Neither calculated nor measured, every value below is a machine-learned model's estimate of what the named method would find. Some random noise has been added.

System: the Mo_i defect located at the SiGe(001)/Al (fcc) boundary (remark: an idealized interface); functional: ML-predicted r2SCAN; interface segregation energy: about -3.0 eV.
Question: For ScPd3 on Si(001) with the Cl_i defect at the interface (remark: an idealized interface), what is the interfacial dopant segregation energy in ML-predicted r2SCAN? Answer: -2.9 eV.
With exchange and correlation described by ML-predicted r2SCAN, the solute segregation energy (energy with the dopant at its preferred interface site less that with it in the semiconductor) for interstitial Au at the interface of Si(111) with an overlayer of Ta5Si3 (remark: an idealized interface) is -1.8 eV.
ML-predicted r2SCAN segregation energy (final minus initial energy as the dopant leaves the semiconductor interior for the best interface site) for P on the Si sublattice at the interface between Hf2Cu and Si(001) (remark: an idealized interface): -1.4 eV.
Density functional theory with ML-predicted r2SCAN puts the bulk-to-interface transfer energy (dopant energy at the best interface site minus that in the semiconductor) for a single Pt interstitial in the interfacial region of amorphous Tm0.9Zn0.1O1.45/Ge(001) (remark: an idealized interface; a learned potential made the glass) at -0.94 eV.
The interfacial segregation energy that ML-predicted r2SCAN assigns to the In-on-Si substitution at the buried interface of amorphous Al2Hf2O7-covered Si(001) (remark: an idealized interface; a learned potential made the glass) is about 0.0 eV.
The predicted best-site segregation energy (interface minus semiconductor interior) for an extra Zn atom between lattice sites at the junction of PdCoO2 and Si(111) (remark: an idealized interface), using ML-predicted r2SCAN, is about -2.1 eV.
The ML-predicted r2SCAN data give the segregation energy per atom (most stable interface position minus a position inside the semiconductor) for substitutional Sb at the boundary between Si(001) and a film of amorphous Zr0.9Y0.1O1.95 (remark: an idealized interface; a learned potential made the glass) as -0.1 eV.
For a substitutional Bi atom at the interface between Zr (hcp) and Si(111) (remark: an idealized interface), the ML-predicted r2SCAN best-site segregation energy is -0.9 eV.
Next is a single Sc interstitial at the boundary between Ge(110) and a film of RhSi (remark: an idealized interface), where ML-predicted r2SCAN puts the dopant segregation energy (best interface site relative to the semiconductor interior, negative if the interface is preferred) at about -2.72 eV.
For interstitial F at the PtSi/Ge(110) interface (remark: an idealized interface), the segregation energy (minimum dopant energy over interface sites minus its energy within the semiconductor) expected from ML-predicted r2SCAN is -0.49 eV.
The entry for amorphous Y2O3 on SiGe(001) with the S interstitial at the interface (remark: an idealized interface; a learned potential made the glass) records the ML-predicted r2SCAN bulk-to-interface segregation energy as -2.6 eV.
When an extra Mn atom between lattice sites at the interface that Si(110) forms with ScCo (remark: an idealized interface) is treated with ML-predicted r2SCAN, the segregation energy per dopant atom is -1.9 eV.
The dopant segregation energy for Sb occupying one Si site at an interface site in the ZrIr3/Si(111) stack (remark: an idealized interface), according to ML-predicted r2SCAN, is -1.08 eV.
Using ML-predicted r2SCAN, we find that the interfacial segregation energy (energy at the preferred interface site, taking the semiconductor interior as zero) for a single Be atom replacing Si where Y meets SiGe(001) (remark: an idealized interface) is about -1.3 eV.
